Estimates for ideal, clean interfaces

hexagonal YB2(10-10) on AuCu3-type TmIn3(110) by ML-estimated r²SCAN+rVV10 => W_sep 2.91 J m⁻²
C2/m Nb2Se(001) on Fm-3m Co(111) by ML-estimated r²SCAN+rVV10 => W_sep 2.21 J m⁻²
Fe(110) on ZrO2(100) (polar orthorhombic hafnia structure) by ML-estimated r²SCAN+rVV10 (remark: this method failed a lab check: a work of adhesion's change between two substrates) => W_sep 1.85 J m⁻²
tetragonal Sn(110) on orthorhombic Te2SO7(110) by ML-estimated r²SCAN+rVV10 (remark: this method failed a lab check: work of separation) => W_sep 0.61 J m⁻²
orthorhombic YFeO3(110) on antifluorite K2S(111) by ML-estimated r²SCAN+rVV10 => W_sep 1.22 J m⁻²
tetragonal Sr4As2O(001) on cubic RuSi(100) by ML-estimated r²SCAN+rVV10 => W_sep 2.05 J m⁻²
body-centered tetragonal In(001) on tetragonal Ta2B(001) by ML-estimated r²SCAN+rVV10 => W_sep 2.54 J m⁻²
tetragonal Y2BiO2(001) on cubic CaS(100) by ML-estimated r²SCAN+rVV10 (remark: this method failed a lab check: work of separation) => W_sep 1.09 J m⁻²
Cmcm BaPdS2(110) on Pnma MgB4(001) by ML-estimated r²SCAN+rVV10 => W_sep 0.93 J m⁻²
α-W(111) on orthorhombic CaAg(001) by ML-estimated r²SCAN+rVV10 => W_sep 2.39 J m⁻²
Al(001) on top of wurtzite-structured AlN(11−20) by ML-estimated r²SCAN+rVV10 (remark: this method failed its lab check) => W_sep 1.98 J m⁻²
tetragonal V8N(100) on rhombohedral KYS2(10-14) by ML-estimated r²SCAN+rVV10 (remark: this method failed a lab check: work of separation) => W_sep 1.66 J m⁻²
oP10-CrB4(001) on β-Mo2N(101) by ML-estimated r²SCAN+rVV10 => W_sep 5.69 J m⁻²
delafossite PtCoO2(0001) on monoclinic HfSe3(10-1) by ML-estimated r²SCAN+rVV10 (remark: this method failed a lab check: work of separation) => W_sep 3.01 J m⁻²
tetragonal Hf2Si(001) on WC-type MoP(10-10) by ML-estimated r²SCAN+rVV10 => W_sep 4.36 J m⁻²
orthorhombic BaZnOS(010) on cubic SrTiO3(100) by ML-estimated r²SCAN+rVV10 => W_sep 0.54 J m⁻²